Estimates, from a fitted model

Columns: ML-estimated elastic constant C12 [GPa]; ML-estimated Debye temperature θ_D [K]
CrPdNi | 140 386
Cs9RbTb6AgBr29 | 10.0 133
MgClBi | 23.5 177
Na2RhH2 | 27.6 317
Pd0.1Rh0.9 | 154 440
Cu0.37Mo0.63 | 169 417
Cs3Ca3Cd2Cu2F17 | 30.4 299